formula  space group  system  theory  energy to exchange two nearby atoms [eV]
CaSnO3  R-3  Ca and Sn on each other's sites, charge: 0  ML-r²SCAN  2.40
CoGeO<sub>3</sub>  R-3, #148  Co–Ge exchange defect, charge: 0  ML-r²SCAN+U  2.04